Estimated by a model fitted to DFT

SiC (P63mc), migration of interstitial Zr, 4H, charge +2 | ML-r2SCAN | activation energy for migration 2.32 eV
monoclinic HfO2, interstitial N atoms [+3] | ML-predicted r2SCAN | migration enthalpy 1.88 eV